Compound	Functional	Remark	Work of separation W_sep [J m⁻²]
bilayer Ni6SiTe6	ML-r²SCAN+rVV10	this method failed a lab check	0.46
bilayer TiOBr	ML-r²SCAN+rVV10	this method failed a lab check	0.23
bilayer CuC6N6H4O2	ML-r²SCAN+rVV10	this method failed a lab check	0.26
bilayer CaI2	ML-r²SCAN+rVV10	this method failed a lab check	0.16
bilayer VY2S2	ML-r²SCAN+rVV10	this method failed a lab check	0.37
bilayer CdPdTe3	ML-r²SCAN+rVV10	this method failed a lab check	0.52
bilayer (IO)2SO4	ML-r²SCAN+rVV10	this method failed a lab check	0.27
bilayer GaSiTe3	ML-r²SCAN+rVV10	this method failed a lab check	0.27